Machine-learning estimates, not calculations

ML-predicted r2SCAN+rVV10 run on R-3c LaCuO3(11-20) on P4/nmm BiOF(001) (remark: this method failed a lab check: work of separation) finished: work of separation W_sep = 0.78 J m⁻²
ML-predicted r2SCAN+rVV10 run on L12 ThRh3(110) grown on cubic ZrRu(110) finished: work of separation W_sep = 4.51 J m⁻²
ML-predicted r2SCAN+rVV10 run on hexagonal Co(0001) grown on tetragonal InBi(001) finished: work of separation W_sep = 1.28 J m⁻²
ML-predicted r2SCAN+rVV10 run on Pnma SrNbO3(100) on Fm-3m Li2S(110) (remark: this method failed a lab check: work of separation) finished: work of separation W_sep = 1.3 J m⁻²
ML-predicted r2SCAN+rVV10 run on fcc Ag(111) grown on orthorhombic HfTe5(010) finished: work of separation W_sep = 0.7 J m⁻²
ML-predicted r2SCAN+rVV10 run on hexagonal Hf5Si3(10-11) grown on cubic Li2S(110) (remark: this method failed a lab check: work of separation) finished: work of separation W_sep = 1.18 J m⁻²
ML-predicted r2SCAN+rVV10 run on orthorhombic PtSi(011) grown on orthorhombic Zr3AlN(001) finished: work of separation W_sep = 3.45 J m⁻²
ML-predicted r2SCAN+rVV10 run on cubic Nb3Sn(111) grown on cubic Cs2PbCl6(111) (remark: this method failed a lab check: work of separation) finished: work of separation W_sep = 2.23 J m⁻²
ML-predicted r2SCAN+rVV10 run on I4/mcm V5Si3(110) on Cmc21 Sr2Nb2O7(010) (remark: this method failed a lab check: work of separation) finished: work of separation W_sep = 1.47 J m⁻²
ML-predicted r2SCAN+rVV10 run on Fm-3m ScS(100) on I4/mmm Na2HgO2(001) (remark: this method failed a lab check: work of separation) finished: work of separation W_sep = 1.1 J m⁻²
ML-predicted r2SCAN+rVV10 run on tetragonal TaO2(100) grown on monoclinic HfZrO4(10-2) [ferroelectric hafnia (210)] (remark: this method failed a lab check: work of separation) finished: work of separation W_sep = 2.13 J m⁻²
ML-predicted r2SCAN+rVV10 run on CsCl-type YbIn(100) grown on orthorhombic Cu2SnTe3(101) finished: work of separation W_sep = 1.5 J m⁻²
ML-predicted r2SCAN+rVV10 run on rhombohedral RbTmO2(10-14) grown on monoclinic AlNbO4(110) finished: work of separation W_sep = 1.28 J m⁻²
ML-predicted r2SCAN+rVV10 run on orthorhombic BaPd(010) grown on hexagonal Sr(10-10) finished: work of separation W_sep = 0.67 J m⁻²
ML-predicted r2SCAN+rVV10 run on CsCl-type TmTl(111) grown on tetragonal CoGa3(111) finished: work of separation W_sep = 2.52 J m⁻²
ML-predicted r2SCAN+rVV10 run on tetragonal Cr5B3(101) grown on fcc Pd(100) finished: work of separation W_sep = 4.95 J m⁻²
ML-predicted r2SCAN+rVV10 run on cubic NiAl(110) grown on orthorhombic LaAsTe(101) (remark: this method failed a lab check: work of separation) finished: work of separation W_sep = 0.87 J m⁻²
ML-predicted r2SCAN+rVV10 run on Si-terminated W5Si3-type W5Si3(110) covered by La(111) (remark: this method has passed no lab check, and failed one on pairs that react) finished: work of separation W_sep = 2.72 J m⁻²
ML-predicted r2SCAN+rVV10 run on tetragonal CoGa3(100) grown on trigonal CaMg2Sb2(10-11) (remark: this method failed a lab check: work of separation) finished: work of separation W_sep = 1.03 J m⁻²
ML-predicted r2SCAN+rVV10 run on P21/m Ta2Se3(10-1) on P63/mmc VP(10-10) finished: work of separation W_sep = 0.52 J m⁻²
ML-predicted r2SCAN+rVV10 run on N-terminated antiperovskite-type Ti3AlN(111) covered by Fe(110) (remark: this method has passed no lab check, and failed one on pairs that react) finished: work of separation W_sep = 4.01 J m⁻²
ML-predicted r2SCAN+rVV10 run on fcc Pt(111) grown on orthorhombic TlI(001) (remark: this method failed a lab check: work of separation) finished: work of separation W_sep = 1.15 J m⁻²
ML-predicted r2SCAN+rVV10 run on tetragonal Zr3Si(100) grown on orthorhombic Na2PtO2(011) (remark: this method failed a lab check: work of separation) finished: work of separation W_sep = 1.49 J m⁻²
ML-predicted r2SCAN+rVV10 run on Al-terminated 211 MAX-type Ti2AlC(0001) covered by Bi(0001) (remark: this method has passed no lab check, and failed one on pairs that react) finished: work of separation W_sep = 0.75 J m⁻²